In place of calculations or measurements, all entries below give a machine-learned model's estimate of what the named method would yield. Some random noise has been added.

The short answer is that the estimated DFT-HSE06 interstitial-to-cluster binding energy for the dopant-decorated vacancy As3V in germanium (Ge) with the Cr_i defect attached (remark: all defects neutral) is 2.8 eV.
For reference, the estimated DFT-HSE06 binding energy (positive if they attract) (between neutral defects) for Ga_Si-Hf_i in zinc-blende SiGe (ordered mixed crystal) is 1.76 eV.
We report the estimated DFT-HSE06 association energy (neutral pair from neutral constituents, positive = bound) for the Al$_{\mathrm{Si}}$-Sc$_{\mathrm{i}}$ complex in zinc blende SiGe (an ordered alloy) as 1.6 eV.
Within estimated DFT-HSE06, the total binding energy (neutral cluster relative to all its separate neutral parts, positive if bound) for a vacant site bordered by two Si and two P in substitutional positions in α-Ge comes to 2.87 eV.
Entry for germanium (Ge) containing one Mo atom in an interstitial position attached to a single S4V defect: estimated DFT-HSE06 attachment energy (one extra neutral interstitial joining a neutral cluster, positive if bound) = 1.8 eV.
Property: complex binding energy for neutral pair from neutral constituents (positive = bound); system: Be at the Ge position paired with interstitial Ru in zinc-blende Si0.5Ge0.5 (ordered arrangement of the alloy atoms); estimated DFT-HSE06 value: 2.30 eV.
[estimated DFT-HSE06] The binding energy (positive if they attract) (between neutral defects) for the Fe_Ge-B_Si associate in zinc-blende SiGe (No. 216, an ordered alloy) is about 0.41 eV.
For a system consisting of a monovacancy with four Se substituted in its first shell in diamond-cubic Ge (Fd-3m) after capturing an extra Al atom between lattice sites, the estimated DFT-HSE06 interstitial trapping energy (energy before capture minus energy after, neutral charge states throughout) is 1.8 eV.
Result for Ba on Ge's site next to Ca on Si's site in zinc-blende SiGe (F-43m, an ordered alloy), estimated DFT-HSE06 level, pairing energy (energy cost of separating the pair) for neutral defects: 2.9 eV.
The table lists the estimated DFT-HSE06 total complex binding energy (summed formation energies of the neutral constituents minus that of the neutral cluster) for the Sn3AlV cluster in diamond cubic Si (Fd-3m) as 3.6 eV.
Within the estimated DFT-HSE06 approximation, the E_bind for neutral defects (isolated defects minus complex) for the Zr interstitial complexed with vanadium at the Si position in zinc-blende Si0.5Ge0.5 (F-43m, an ordered alloy) takes the value about 1.8 eV.
For In<sub>Ge</sub>-Cu<sub>i</sub> in Ge, the estimated DFT-HSE06 complex binding energy for neutral defects (positive means attraction) is about 1.3 eV.
The short answer is that the estimated DFT-HSE06 pairing energy (energy cost of separating the pair) for neutral defects for a defect pair of silicon-site beryllium and germanium-site indium (Be_Si–In_Ge) in zinc blende SiGe (ordered alloy structure) is 0.3 eV.
In the case of Ba on Si's site next to Ta on Ge's site in zinc-blende SiGe (F-43m, an ordered alloy), the E_b (positive means attraction) for neutral defects from estimated DFT-HSE06 is 3.2 eV.
Modelling a defect pair of an Al-for-Ge substitution and a Si vacancy in zinc-blende Si₀.₅Ge₀.₅ (ordered alloy structure) with estimated DFT-HSE06, one finds that the pairing energy (positive means attraction) for neutral defects is 1.24 eV.
